Properties predicted by machine learning for possibly hypothetical materials

When the HfGa2–Si(110) interface, with Se segregation is calculated with ML-r2SCAN with HSE06 band edges (remark: this method failed a lab check), the φBn is 0.28 eV.

When the Ni3Ge–AlGaN2(0001) interface is calculated with ML-r2SCAN with HSE06 band edges (remark: this method failed a lab check), the φBn is 2.04 eV.

When PdSn on c-BN(001) is calculated with ML-r2SCAN with HSE06 band edges (remark: this method failed a lab check), the φBn is 3.27 eV.

We ran ML-r2SCAN with HSE06 band edges on the HfGe–α-Ga2O3(0001) interface (remark: this method failed a lab check) and found that its φBn is 0.17 eV.

When the Y5Ge3–SiGe(001) interface is calculated with ML-r2SCAN with HSE06 band edges (remark: this method failed a lab check), the φBn is 0.33 eV.

When the PdSn4–SiGe(001) interface is calculated with ML-r2SCAN with HSE06 band edges (remark: this method failed a lab check), the φBn is 0.77 eV.

When CaAg on SiGe(110) is calculated with ML-r2SCAN with HSE06 band edges (remark: this method failed a lab check), the φBn is 0.67 eV.

We ran ML-r2SCAN with HSE06 band edges on the Pd3B–AlAs(001) interface (remark: this method failed a lab check) and found that its φBn is 0.95 eV.

We ran ML-r2SCAN with HSE06 band edges on Ti4P3 on O-terminated diamond(110) (remark: this method failed a lab check) and found that its φBn is 3.21 eV.

When La2Sb on O-terminated diamond(111) is calculated with ML-r2SCAN with HSE06 band edges (remark: this method failed a lab check), the φBn is 4.12 eV.

We ran ML-r2SCAN with HSE06 band edges on the RuSb–β-Ga2O3(100) interface (remark: this method failed a lab check) and found that its φBn is 1.02 eV.

We ran ML-r2SCAN with HSE06 band edges on the CuS2–AlGaN2(0001) interface (remark: this method failed a lab check) and found that its φBn is 1.42 eV.